These calculated values have been blurred a little, so none is exact.

Note on Ga on Si's site next to vanadium (V, which isn't a vacancy) on Si's site in 4H-SiC (P63mc): pairing energy (neutral pair from neutral constituents, positive = bound) with approximate HSE is about 1.50 eV.
In approximate HSE06 + SOC, the change in n-type Schottky barrier height associated with P for Si in plane 2 (site 1, with 2 Ge and 2 Si as neighbours) at a contact of amorphous Ti0.62(Si,Ge)0.38 on Si0.5Ge0.5, sample 2 is -0.34 eV.
Method: approximate r²SCAN with HSE06 band edges; property: φ_Bn; structure: a La5Si3/Si(001) Schottky contact, with Sb segregation (remark: this method failed its lab check); value: 0.3 eV.
The table lists the approximate r²SCAN with HSE06 band edges φ_Bp for a Lu/O-terminated diamond(111) Schottky contact (remark: this method failed its lab check) as about 1.31 eV.
If approximate r²SCAN is used for Cu_i at the In0.5Al0.5As/InP(001) heterointerface (0.72×10¹⁴ per cm²), the resulting segregation energy E_seg from the In0.5Al0.5As interior is about 0.0 eV.
Note on Cl in an interfacial interstitial site of the Ge-on-Si(110) heterostructure (1.59×10¹⁴ per cm²) (remark: another sort of site lies lower): partitioning energy (bulk Ge minus bulk Si) with approximate r²SCAN is -0.15 eV.
Approximate HSE puts the E_c(In0.25Ga0.75As) - E_c(GaAs) for the interface of In0.25Ga0.75As on GaAs(001) at -0.25 eV.
The approximate r²SCAN transition level ε(1+/0) measured from the VBM for an oxygen divacancy (V(O)–V(O)) in C-type Sc2O3 is 4.0 eV.
The interface segregation energy E_seg with respect to bulk Si that approximate r²SCAN assigns to the GaP/Si(001) heterojunction with As replacing an interfacial Si atom (1.69×10¹⁴ per cm²) is -0.12 eV.
We consider the amorphous Ti0.33(Si,Ge)0.67 contact to Si0.5Ge0.5 with Si replaced by As at film site 7 (sample 4, neighbouring atoms 4 Ti, 2 Ge and 2 Si), for which the approximate r²SCAN (VASP, relaxed) change in n-type Schottky barrier height is about -0.10 eV.
The interface segregation energy E_seg with respect to bulk Ge obtained with approximate r²SCAN for the GaAs/Ge(110) heterojunction with Be replacing an interfacial Ge atom (1.46×10¹⁴ per cm²) is -0.10 eV.
